# Values estimated by a neural network

When the MnIn₂FeSn₃O₁₀(110) surface (space group C2) is calculated with ML-r2SCAN, the ionization energy is 4.6 eV.